Surrogate-model predictions

Task: estimate the ML-estimated HSE06 result for a nearest-neighbor pair of an extra, interstitial Mn atom and Hf in place of one In atom in bixbyite In2O3.
Answer: pair binding energy at total charge +4 -1.1 eV

Q: What does surrogate HSE06 give for Y substituting for B as a nearest neighbour of one Cu atom in place of a host B atom in h-BN?
A: The pair binding energy at total charge -2 is 0.52 eV.

Task: estimate the estimated HSE06 result for Ni at a site normally held by Zr and C substituting for O side by side in monoclinic ZrO2.
Answer: binding energy for E_F pinned at mid-gap 3.84 eV

Task: estimate the estimated HSE06 result for the nearest-neighbour pair of In substituting for C and P on the Si sublattice in 4H-SiC (P63mc).
Answer: binding energy, neutral complex from neutral partners 2.94 eV

Task: estimate the estimated HSE06 result for an extra Li atom between lattice sites as a nearest neighbour of S occupying one N site in β-Si3N4.
Answer: binding energy evaluated at mid-gap -0.55 eV

Q: What does ML-HSE06 give for the N_As-Mn_i complex in zinc-blende GaAs?
A: The fixed-charge binding energy for N_As(0) + Mn_i(0) → N_As–Mn_i(0) is 0.35 eV.

Q: What does ML-HSE06 give for one O atom in place of a host As atom immediately neighbouring one P atom in place of a host In atom in In0.5Ga0.5As, with In and Ga in alternate (001) planes (the real alloy is mostly random)?
A: The binding energy with the Fermi level at the conduction band's bottom is 1.02 eV.

Q: What does ML-HSE06 give for the Zn_Ga-F_i complex in monoclinic Ga2O3?
A: The Fermi-level-dependent binding energy at the conduction band's bottom is -0.21 eV.

Task: estimate the estimated HSE06 result for a complex of a silicon atom occupying an aluminum site and a Cr_i interstitial in θ-Al2O3 (C2/m).
Answer: binding energy (positive if they attract) (Si_Al(+1) + Cr_i(+1) → Si_Al–Cr_i(+2)) -0.46 eV

Task: estimate the ML-predicted HSE06 result for Y substituting for Zn paired with interstitial F in wurtzite ZnO.
Answer: energy gain upon Y_Zn(+1) + F_i(0) → Y_Zn–F_i(+1) 0.56 eV

Task: estimate the surrogate HSE06 result for B on Ga's site next to Ti on Ga's site in zinc-blende GaP.
Answer: E_B (neutral) 0.06 eV

Task: estimate the ML-HSE06 result for La on Ge's site next to Te on O's site in quartz-type GeO2.
Answer: charge-neutral pair binding energy 2.1 eV

Task: estimate the ML-HSE06 result for the nearest-neighbour pair of one In atom in place of a host Mo atom and Ti substituting for Mo in 2H-MoS2.
Answer: binding energy of the complex formed via In_Mo(-2) + Ti_Mo(-1) → In_Mo–Ti_Mo(-3) -0.6 eV

Q: What does estimated HSE06 give for Ag substituting for Sn next to a single Ti atom replacing Sn in α-SnO?
A: The binding energy (positive if they attract) (Ag_Sn(0) + Ti_Sn(0) → Ag_Sn–Ti_Sn(0)) is 0.13 eV.

Q: What does ML-HSE06 give for the Sr_Hf-Fe_i pair in monoclinic HfO2?
A: The association energy for Sr_Hf(-2) + Fe_i(+3) → Sr_Hf–Fe_i(+1) is 1.96 eV.

Task: estimate the surrogate HSE06 result for the N_Si-Pd_Si pair in Si-I.
Answer: binding energy of the complex formed via N_Si(0) + Pd_Si(-1) → N_Si–Pd_Si(-1) 1.78 eV

Task: estimate the ML-predicted HSE06 result for the Mg_Ge-N_Ge complex in diamond-cubic Ge (Fd-3m).
Answer: binding energy (positive if they attract) (Mg_Ge(-2) + N_Ge(+1) → Mg_Ge–N_Ge(-1)) 1.89 eV

Q: What does estimated HSE06 give for the vanadium interstitial complexed with a carbon dopant on a nitrogen site in wurtzite aluminum nitride (P63mc)?
A: The binding energy (positive if they attract) (C_N(-1) + vanadium_i(0) → C_N–vanadium_i(-1)) is 0.46 eV.

Q: What does estimated HSE06 give for the Ca_Y substitutional defect with one Mn atom in an interstitial position as its nearest neighbour in cubic Y2O3 (Ia-3)?
A: The energy gain upon Ca_Y(-1) + Mn_i(+4) → Ca_Y–Mn_i(+3) is 1.64 eV.

Q: What does ML-estimated HSE06 give for Se on the O site next to a Cu_i interstitial in fluorite CeO2?
A: The binding energy for Se_O(+2) + Cu_i(+2) → Se_O–Cu_i(+4) is -0.12 eV.

Q: What does ML-HSE06 give for Y on La's site next to a vacancy of O in rhombohedral LaAlO3 (R-3c)?
A: The binding energy for E_F pinned at the valence band's top is -0.01 eV.

Task: estimate the ML-predicted HSE06 result for barium replacing a hafnium atom next to a Si_Hf substitution in HfZrO4 (Pc) (an ordered alloy).
Answer: energy lowering upon pairing, Ba_Hf(-2) + Si_Hf(0) → Ba_Hf–Si_Hf(-2) 1.07 eV

Task: estimate the surrogate HSE06 result for Pd on the Si site paired with Sb at a Ge site in zinc-blende SiGe (F-43m) (an ordered alloy).
Answer: fixed-charge binding energy for Pd_Si(-2) + Sb_Ge(+1) → Pd_Si–Sb_Ge(-1) 0.92 eV

Q: What does surrogate HSE06 give for a single Nb atom replacing Si and one O atom in place of a host N atom on neighbouring sites in orthorhombic Si2N2O?
A: The stabilization energy of the pair in Nb_Si(-1) + O_N(+1) → Nb_Si–O_N(0) is 2.26 eV.

Task: estimate the ML-estimated HSE06 result for B on the Ga sublattice and B substituting for Ga on neighbouring sites in wurtzite GaN (P63mc).
Answer: reaction energy gain for B_Ga(0) + B_Ga(0) → B_Ga–B_Ga(0) -0.05 eV

Task: estimate the ML-HSE06 result for a single Ag atom replacing Zn with the As_Ga substitutional defect as its nearest neighbour in crystalline InGaZnO4, with Ga and Zn ordered in rows.
Answer: binding energy at E_F = the conduction band's bottom 0.29 eV

Task: estimate the estimated HSE06 result for a single O vacancy as a nearest neighbour of Mn substituting for Sr in tetragonal SrTiO3.
Answer: fixed-charge binding energy (q = +5) 0.22 eV

Task: estimate the ML-HSE06 result for the nearest-neighbour configuration of interstitial Li and interstitial Ni in rutile TiO2.
Answer: pair binding energy (Li_i(+1) + Ni_i(0) → Li_i–Ni_i(+1)) 0.11 eV

Task: estimate the ML-predicted HSE06 result for the Zn_Si-Li_i pair in α-quartz SiO2 (P3221).
Answer: binding energy (positive if they attract) (Zn_Si(0) + Li_i(+1) → Zn_Si–Li_i(+1)) 0.66 eV

Q: What does surrogate hybrid DFT (HSE06) give for a phosphorus atom occupying a zinc lattice site neighboring the vanadium interstitial in ZnTe (#216)?
A: The pairing energy for P_{Zn}^{×} + vanadium_{i}^{•} -> (P_{Zn}–vanadium_{i})^{•} (isolated defects minus complex) is 0.9 eV.

Task: estimate the surrogate HSE06 result for a complex of boron on the carbon site and an extra, interstitial iron atom in diamond.
Answer: binding energy (positive if they attract) (B_C(-1) + Fe_i(+1) → B_C–Fe_i(0)) 1.45 eV

Task: estimate the ML-predicted HSE06 result for Cd on La's site next to Si on La's site in hexagonal La2O3.
Answer: complex binding energy with E_F at the conduction band's bottom 0.36 eV